Machine-learning estimates

Calculations on PZT 50/50 (100) (I4mm) [perovskite (110)] on an OsAs2(010) (Pnnm) substrate with ML-r2SCAN+rVV10 yield an interface dipole of -0.81 eV. Calculations on erbium arsenide (100) (Fm-3m) on a magnesium dititanate (001) (Cmcm) substrate with ML-r2SCAN+rVV10 yield an interface dipole of 0.62 eV. With ML-r2SCAN+rVV10, we obtain for magnesium bromide (0001) (P-3m1) on a zinc tin antimonide (100) (I-42d) substrate an interface dipole of -0.10 eV. With ML-r2SCAN+rVV10, we obtain for molybdenum trioxide (100) (Pnma) on a niobium pentoxide (111) (C2/c) substrate an interface dipole of -0.15 eV. With ML-r2SCAN+rVV10, we obtain for P3121 GaAsO4(0001) on P63mc AlN(10-10) an interface dipole of 1.00 eV. Calculations on Ca3SiO(100) (Pnma) on an indium germanate (111) (C2/m) substrate with ML-r2SCAN+rVV10 yield an interface dipole of -2.15 eV. With ML-r2SCAN+rVV10, we obtain for P213 CoSi(100) on I-42d CdSnP2(100), fit 2 an interface dipole of -0.12 eV. Calculations on RuAl2(001) (Fddd) on a HgCdO2(100) (C2/m) substrate with ML-r2SCAN+rVV10 yield an interface dipole of -0.34 eV. With ML-r2SCAN+rVV10, we obtain for neodymium oxytelluride (103) (I4/mmm) on a gallium arsenide (100) (F-43m) substrate, lattice match 2 an interface dipole of -1.19 eV. With ML-r2SCAN+rVV10, we obtain for hexaindium heptasulfide (001) (P2_1/m) on a molybdenum diselenide (0001) (P6_3/mmc) substrate an interface dipole of 0.14 eV. Calculations on beryllium selenide (100) (F-43m) on a bismuth oxyselenide (112) (I4/mmm) substrate with ML-r2SCAN+rVV10 yield an interface dipole of 1.35 eV. With ML-r2SCAN+rVV10, we obtain for P42/mnm IrO2(100) on Pmc21 InGaN2(100) [wurtzite (11-20)] an interface dipole of 1.57 eV.